1. SeP3 (space group R-3m), (10-14) surface plane: ML-r2SCAN work function 4.94 eV